Crystal & Space group & Method & Remark & Result \\
\hline
RaCu2Si2O7 & Pnma & ML-r2SCAN and HSE06 & - & static dielectric constant 8 \\
amorphous In62Ga22Ge16 oxide & - & ML-r²SCAN & a learned potential made the glass & static dielectric constant 14 \\
Rh2Sn on InGaAs2(001) & - & ML-r²SCAN & - & interface energy 0.6 J/m² \\
Pt4LaAg3 (1 0 -1) & P2/m & ML-r2SCAN+rVV10 & - & surface energy 1.6 J/m2 \\